Approximate values: calculated results with some random noise added.

Approximate hybrid DFT (HSE06) | interstitial Pd (Pd_i) diffusion in HfSiO4 (hafnium silicate) (#141, zircon-type, q = 0) | E_m along [0 0 1] | 0.38 eV
For S on P's site next to a vacancy of Ga in zinc-blende GaP (F-43m) (remark: v_Ga can rearrange into a lower defect), we find the approximate hybrid DFT (HSE06) E_bind (neutral defects, positive means attraction) to be 2.3 eV.
Property: valence-band edge of Sr2ZnN2 above that of Cd2GeAs4; system: the Sr2ZnN2(110)/Cd2GeAs4(001) heterointerface; approximate r²SCAN+rVV10 with HSE06 band edges value: -1.37 eV.
The approximate hybrid DFT (HSE06) value of the E_bind (neutral defects, positive means attraction) for a vacancy of C next to interstitial H in C (Fd-3m) is 5.5 eV.
In the approximate DFT (r2SCAN) description of In in place of Ge or Si at the interface of Ge on Si0.25Ge0.75(001) (0.79×10¹⁴ per cm²) (remark: the alloy is an ordered stand-in), the segregation energy relative to bulk germanium is about 0.0 eV.
For the LaSb(100)/MnF2(110) interface (remark: this method failed a lab check: a barrier's change between two metals on one substrate), the φ_Bp expected from approximate r²SCAN+rVV10 with HSE06 band edges is 3.10 eV.
Density functional theory with approximate DFT (r2SCAN) puts the E(d = 4.56 Å) − E(nearest pair) for q = +4 (lowest found) for the Sn-Si pair (SnZn–SiZn) in ZnO (zinc oxide) (remark: Si_Zn–Sn_Zn(+4) may not be converged) at -0.03 eV.
Within approximate hybrid DFT (HSE06), the ε(0/1-) − E_v for the vacancy-B pair (VSi–BC) in 3C-silicon carbide (#216) (remark: B_C–v_Si(0) can rearrange into a lower defect; B_C–v_Si(-1) can rearrange into a lower defect) comes to about 0.98 eV.
For RuO2(101) covered by Cu(001), the approximate r²SCAN+rVV10 work of separation (WoS) is about 2.1 J/m^2.
The upper bound to the energy barrier for migration in three dimensions for interstitial vanadium diffusion in HfO2 (hafnium oxide) (#14, monoclinic, q = +2, unpaired electrons: 3), according to approximate DFT (r2SCAN), is 2.8 eV.
In this work, the segregation energy relative to the bulk for As substituting for Ge in plane 4 (site 3, 1 Ge and 3 Si neighbors) at the a-Ti0.50(Si,Ge)0.50/Si0.5Ge0.5 interface, sample 6 at the approximate HSE06 (VASP, unrelaxed) level is -0.46 eV.
The E(d = 4.54 Å) − E(nearest pair) for q = -1 (lowest found) obtained with approximate DFT (r2SCAN) for Cd on Ga's site next to P on N's site in wurtzite GaN (P63mc) (remark: Cd_Ga–P_N can rearrange into a lower defect) is about -0.2 eV.
When a Σ5(210) grain boundary in Ir with Cl for its roomy atom is treated with approximate HSE06 (Ansatz, on a learned potential's structure, coarse mesh), the GB segregation energy E_seg per defect is about -2.5 eV.
